These calculated values have been blurred a little, so none is exact.

As for a pair made of a N atom occupying an O lattice site and a Na atom occupying a Mg lattice site in magnesium monoxide, the lowest energy found relative to the nearest-neighbour configuration for defects 4.7 Å apart in charge state -2 with approximate r2SCAN comes out at -0.60 eV.
According to approximate HSE06, the E(solute at interface) − E(solute in bulk Si₀.₅Ge₀.₅) for the sodium interstitial defect at the interface formed by Si₀.₅Ge₀.₅ on the (111) face of silicon (1.95×10¹⁴ per cm²) (remark: the alloy is an ordered stand-in) equals about -0.03 eV.
Approximate HSE06 predicts the binding energy (positive means attraction) for E_F at the VBM for a pair made of N at a substitutional site and O at an interstitial site in elemental silicon to be about 0.83 eV.
Checked the approximate r2SCAN upper limit on E_mig for 3D diffusion for vacancy-mediated Si diffusion on the Ta sublattice in WC-type tantalum(III) nitride and got 4.63 eV.
Our approximate HSE06 estimate of the binding energy (positive means attraction) for neutral defects for a pair made of a Ga atom occupying an Al lattice site and a Zr atom occupying an Al lattice site in sapphire (aluminum(III) oxide) is 0.27 eV.
The short answer is that the approximate r2SCAN migration energy barrier E_m parallel to the (0 0 1) plane for vacancy-mediated Al diffusion on the La sublattice in hexagonal lanthanum sesquioxide (3- charge state) (remark: The lowest form's or the saddle's largest moves, in the smaller cell and then in HSE06, add up to over 0.8 Å, so HSE06's value is less sure) is 1.61 eV.
With exchange and correlation described by approximate r2SCAN, the E(solute at interface) − E(solute in bulk Si₀.₅Ge₀.₅) for the hydrogen interstitial defect at the interface formed by Si₀.₅Ge₀.₅ on the (001) face of germanium (1.55×10¹⁴ per cm²) (remark: the alloy is an ordered stand-in) is 0.08 eV.
For a pair made of a Ca atom occupying a La lattice site and a Hf atom occupying an Al lattice site in rhombohedral lanthanum aluminium oxide, we find the approximate HSE06 binding energy (positive means attraction) for neutral defects to be 5.59 eV.
